Machine-learning estimates, not calculations

Ti2O3(11-20) [R-3c] with a LaSb(100) [Fm-3m] overlayer was studied in ML-estimated r2SCAN+rVV10, where its work per unit area to separate the interface into two free surfaces equals 1.43 J m⁻².
Ir(110) [Fm-3m] with a Ti2N(110) [P4_2/mnm] overlayer was studied in ML-estimated r2SCAN+rVV10, where its work per unit area to separate the interface into two free surfaces equals 6.76 J m⁻².
Within ML-estimated r2SCAN+rVV10, P213 RuSi(100) on P-3m1 Nd2O3(0001) is found to have a work per unit area to separate the interface into two free surfaces of 1.51 J m⁻².
NaInS2(10-11) [R-3m] with a TiTe2(0001) [P-3m1] overlayer was studied in ML-estimated r2SCAN+rVV10 (remark: this method failed a lab check: work of separation), where its work per unit area to separate the interface into two free surfaces equals 0.23 J m⁻².
Pd2Si(11-21) [P-62m] with a Mo5Ge3(101) [I4/mcm] overlayer was studied in ML-estimated r2SCAN+rVV10, where its work per unit area to separate the interface into two free surfaces equals 3.46 J m⁻².
Within ML-estimated r2SCAN+rVV10, Sr2Ru3O10(100) [C2/m] with a Cr3C2(001) [Pnma] overlayer is found to have a work per unit area to separate the interface into two free surfaces of 3.44 J m⁻².
P6/mmm MgB2(10-11) on I4/mmm WSi2(001) was studied in ML-estimated r2SCAN+rVV10, where its work per unit area to separate the interface into two free surfaces equals 2.73 J m⁻².
RuTe2(110) [Pa-3] with a Li2AgSb(110) [F-43m] overlayer was studied in ML-estimated r2SCAN+rVV10, where its work per unit area to separate the interface into two free surfaces equals 1.2 J m⁻².
Within ML-estimated r2SCAN+rVV10, Tc(0001) [P6_3/mmc] with an Ag(111) [Fm-3m] overlayer is found to have a work per unit area to separate the interface into two free surfaces of 3.09 J m⁻².
Within ML-estimated r2SCAN+rVV10, WC(10-11) [P-6m2] with a ScAs(100) [Fm-3m] overlayer is found to have a work per unit area to separate the interface into two free surfaces of 3.01 J m⁻².
Within ML-estimated r2SCAN+rVV10, Ba3As2O8(01-12) [R-3m] with a Ta2C(01-11) [P-3m1] overlayer (remark: this method failed a lab check: work of separation) is found to have a work per unit area to separate the interface into two free surfaces of 1.24 J m⁻².
B(01-12) [R-3m] with a HfO2(001) [Pbca] overlayer was studied in ML-estimated r2SCAN+rVV10, where its work per unit area to separate the interface into two free surfaces equals 2.63 J m⁻².
Within ML-estimated r2SCAN+rVV10, YRh2(100) [Fd-3m] with a TiAl(110) [P4/mmm] overlayer is found to have a work per unit area to separate the interface into two free surfaces of 3.75 J m⁻².
Within ML-estimated r2SCAN+rVV10, AlAs(110) [F-43m] with a LaCd(110) [Pm-3m] overlayer (remark: this method failed a lab check: work of separation) is found to have a work per unit area to separate the interface into two free surfaces of 1.8 J m⁻².
NiAl(110) on YAlO3(010) (orthorhombic perovskite structure) was studied in ML-estimated r2SCAN+rVV10 (remark: this method failed a lab check: a work of adhesion's change between two substrates), where its reversible work per unit area to separate the interface into two free surfaces equals 2.04 J m⁻².
Within ML-estimated r2SCAN+rVV10, YPt2(110) [Fd-3m] with a TaB2(0001) [P6/mmm] overlayer is found to have a work per unit area to separate the interface into two free surfaces of 4.49 J m⁻².